None of the values below was calculated or measured; each is a machine-learned estimate of what the named method would yield. Some random noise has been added.

In the ML-estimated DFT-r2SCAN description of Rh(001) on LiNbO3(11-20) with H at 6.1 atoms per nm² where the two meet (remark: not checked against measurements), the relaxed adhesion energy (work per area to split the interface, minimized over which surface keeps the impurity) is 0.71 J/m².
Property: interfacial work of separation; system: Rh(111) bonded to LiNbO3(11-20) with S at 3.3 atoms per nm² in between (remark: this method failed a lab check: a work of adhesion's change between two substrates); ML-estimated r²SCAN+rVV10 value: 0.4 J/m².
If ML-estimated r²SCAN+rVV10 is used for the NiAl(110)/Y-terminated YB2(0001) junction incorporating an amount of B equivalent to 1/2 ML (remark: this method has passed no lab check, and failed one on pairs that react), the resulting separation energy per unit area (after relaxation, impurity kept on the side that minimizes the energy) is about 3.19 J/m².
[ML-estimated r²SCAN+rVV10] The relaxed work of separation (cost per unit area of detaching the film, with the impurity on the more favourable face) for an overlayer of Rh(001) on corundum-type Ga2O3(11-20) with 1.3e15 Cl atoms per square centimetre at the buried interface (remark: this method failed a lab check: a work of adhesion's change between two substrates) is about 0.7 J/m².
Evaluating the relaxed separation energy per unit area for Re(0001) on baddeleyite-type ZrO2(-111) with an amount of F equivalent to 1/3 ML between them (remark: this method failed a lab check: a work of adhesion's change between two substrates) with ML-estimated r²SCAN+rVV10 gives 1.5 J/m².
With the ML-estimated r²SCAN+rVV10 functional, the relaxed work of adhesion for B-terminated NbB2(0001) coated with Au(001), with O at an areal density of 9.0 nm^-2 at the boundary (remark: this method has passed no lab check, and failed one on pairs that react) works out to about 0.7 J/m².
If ML-estimated DFT-r2SCAN is used for the Al3Sc(111)/C49-type TiSi2(010) boundary decorated with 3.5e14 Cl atoms per square centimetre (remark: not checked against measurements), the resulting work of separation is 0.59 J/m².
For the relaxed separation work (lower of the values for leaving the impurity on the film or on the substrate) for Ru(0001) deposited over B at an areal density of 4.4 nm^-2 on PdCoO2(01-12) (remark: not checked against measurements), the ML-estimated DFT-r2SCAN value is about 2.3 J/m².
The ML-estimated r²SCAN+rVV10 prediction for the relaxed work of separation (impurity left on the energetically preferred surface) of the W(110)/quartz-type SiO2(0001) interface after the addition of Al at a dose of 1.2e15 cm^-2 (remark: this method failed a lab check: a work of adhesion's change between two substrates) is 0.44 J/m².
